These calculated values have been blurred a little, so none is exact.

Approximate r2SCAN (VASP, relaxed) shift of the electron barrier for the B_Si defect at film site 10 of Si/a-Ti0.50Si0.50 interface sample 17 (coordination environment: 6 Ti, 1 Si): about -0.08 eV.
For the binding energy (positive if they attract) (between neutral defects) of a defect pair of B-site C and B-site Be in h-boron nitride (P63/mmc, #194), approximate HSE yields 4.24 eV.
Within approximate HSE, the segregation energy (from the interior of GaAs) for a substitutional In impurity (Al or Ga site) at the AlAs/GaAs(001) interface (1.56×10¹⁴/cm²) comes to about 0.01 eV.
Applied to migration of the F interstitial in WC-type tantalum nitride (P-6m2, #187) (remark: In r2SCAN a form with the displaced host atom further from the guest, or the host further rearranged, lies up to 1.2 eV below the lowest compact form), approximate r²SCAN gives the upper bound on the migration barrier (in all three dimensions) as about 5.16 eV.
The approximate HSE result for the migration barrier (in all three dimensions) of S migration by the interstitial mechanism in Sc2O3 (Ia-3, bixbyite, charge +2) is 1.45 eV.
The approximate r²SCAN functional places the lowest energy found relative to the nearest pair (charge -1, 3.91 Å apart) for a defect pair of N-site O and Si-site Mg in beta-silicon nitride at about 1.5 eV.
The valence offset (film less substrate) obtained with approximate r2SCAN+rVV10 with HSE06 band edges for P-3m1 CaZn2P2(0001) on F-43m GaP(111)B is 1.07 eV.
Modelling a defect pair of Hf-site Sn and O-site S in m-hafnium oxide (remark: a level of S_O–Sn_Hf may be missing) with approximate r²SCAN, one finds that the binding energy (positive if they attract) (S_O(0) + Sn_Hf(-2) → S_O–Sn_Hf(-2)) is about 0.92 eV.
Density functional theory with approximate HSE puts the segregation energy (from the interior of Al0.25Ga0.75N) for In in place of Al or Ga at the interface of Al0.25Ga0.75N on GaN(0001) (2.85×10¹⁴ per cm²) at about 0.02 eV.
For the electron barrier from the lower sheet into the upper for a MoSeS/MoS2 heterobilayer, the approximate r2SCAN+rVV10 with HSE06 band edges value is -0.34 eV.
In the case of the junction between In0.5625Al0.4375As0.3125Sb0.6875 and In0.25Al0.75As0.125Sb0.875, pseudomorphic on GaSb(001), the electron barrier from the first layer into the second from approximate HSE06 + spin-orbit coupling is about 0.79 eV.
When a WS2/HgI2 heterobilayer is treated with approximate r2SCAN+rVV10 with HSE06 band edges, the electron barrier from the lower sheet into the upper is 0.33 eV.
For the orthorhombic SrGd2O4(001)/cubic CaO(100) heterojunction (remark: 4f levels left out), the valence offset (film less substrate) at the approximate r2SCAN+rVV10 with HSE06 band edges level of theory is about -0.29 eV.
